Surrogate-model predictions

Pm-3m SrMg(111) on P4/nmm ThOTe(001) was studied in estimated r²SCAN+rVV10 (remark: this method failed a lab check: work of separation), where its work of separation equals 0.84 J/m².
rhombohedral Sb2Te2Se(0001) on top of inverse perovskite K3AuO(100) was studied in estimated r²SCAN+rVV10, where its work of separation equals 0.34 J/m².
Within estimated r²SCAN+rVV10, orthorhombic CaZrO3(100) on top of cubic GaP(110) is found to have a work of separation of 1.33 J/m².
Within estimated r²SCAN+rVV10, Al3Sc(111)/rock salt-type ZrC(110) (remark: this method has passed no lab check, and failed one on pairs that react) is found to have a work of separation of 3.76 J/m².